Values estimated by a neural network for materials that may not exist (not calculations):

We ran ML-r2SCAN with hybrid band edges on amorphous AlHoO3 on 4H-SiC (remark: a learned potential made the glass; this method failed a lab check; 4f levels left out) and found that its electron barrier is 0.7 eV. When Fe and Cu on each other's sites in UCu4Fe8 [I4/mmm] (charge: 0) is calculated with ML-DFT-r2SCAN, the energy to exchange two nearby atoms is 0.0 eV. We ran ML-r2SCAN+rVV10 with HSE06 band edges on the Tm2O2S (0001)/CaMg2As2 (0001) heterojunction (remark: 4f levels left out) and found that its valence offset (film less substrate) is -2.3 eV. We ran ML-DFT-r2SCAN on K2Li2CaZnP4O14 [Pc] (remark: without LO-TO splitting) and found that its highest zone-center phonon is 1202 cm⁻¹. When CoZnB metallic glass (atomic ratio Co:Zn:B = 77:6:17) is calculated with ML-DFT-r2SCAN (remark: a learned potential made the glass; the modulus is about 15% above a fully relaxed glass's), the Young's modulus is 163 GPa. We ran ML-DFT-r2SCAN on KCs3Te2O8 [P-3m1, #164] and found that its electron effective mass is 0.6 electron masses. We ran ML-DFT-r2SCAN on a neutral O vacancy (V_O) in WTa2Na2TeO12 [P-1, #2] (oxygen chemical potential at its upper limit) and found that its formation energy is 2.3 eV. We ran ML-r2SCAN, quasi-harmonic to first order on AlGa3N2 [P6_3/mmc, #194] and found that its mean linear thermal expansion at 300 K by r2SCAN is 14 10⁻⁶/K. We ran ML-r2SCAN+rVV10 on α-W (100) deposited on Dy2O3 (110) (remark: this method failed a lab check) and found that its work of separation is 2.1 J/m². We ran ML-DFT-r2SCAN on YCo2Ge2 [I4/mmm] and found that its shear modulus is 79 GPa. When Y2AsN3 [Cm, #8] (temperature: 300) is calculated with ML-DFT-r2SCAN, the mean lattice thermal conductivity with one isotope of each element at 300 K by the Boltzmann equation in r2SCAN is 9 W/(m K). We ran ML-DFT-r2SCAN on ZnLiKP2O7 [P2_1/c, #14] (temperature: 300 K) and found that its isotopically pure lattice thermal conductivity is 1.1 W/(m K). When a largely disordered LuTi/a-ZrO2 gate stack is calculated with ML-DFT-r2SCAN (remark: a learned potential made the glass; this method failed a lab check), the effective work function is 3.5 eV. When Co9Ho6Ac2Ge19 [P4/mmm, #123] is calculated with ML-DFT-r2SCAN (remark: 4f levels left out), the estimated band gap is 0.0 eV. When TiLaSrO4 [Aem2, #39] is calculated with ML-r2SCAN+U and HSE06, the electronic permittivity is 4.8. We ran ML-DFT-r2SCAN on a neutral Ag vacancy (V_Ag) in CdAgCs2 [Cmcm, #63] (silver chemical potential at its upper limit) and found that its formation energy is 0.4 eV. We ran ML-RPBE on the AlNaSi (001) surface [P4/nmm, #129] and found that its adsorption energy of H by RPBE is 0.6 eV. When Ba2Ca6Mg11Pt5 [Imma] is calculated with ML-DFT-r2SCAN, the plasma frequency is 2.8 eV. When HfPoO4 [P4_2/mnm, #136] is calculated with ML-HSEsol, the formation energy is -2.3 eV per atom. When ScMnCl6 [C2, #5] is calculated with ML-DFT-HSE06, the estimated band gap is 1.6 eV. When NbHfCaKO6 [P-3m1, #164] is calculated with ML-DFT-r2SCAN, the electronic permittivity by r2SCAN is 4.0. When Fd-3m La2Zr2O7(110) on P3121 Te(10-10) is calculated with ML-r2SCAN+rVV10 (remark: this method failed a lab check), the work of separation is 0.3 J/m². When In0.75Ga0.25As0.4375P0.5625/Al0.8125Ga0.1875As on GaAs(001) is calculated with ML-HSE06 + spin-orbit coupling (remark: this method failed a lab check), the hole barrier from the first layer into the second is 0.4 eV. When Ag2BaSiSeO3 [Cm, #8] is calculated with ML-DFT-r2SCAN (remark: without LO-TO splitting), the highest zone-center phonon is 894 cm⁻¹.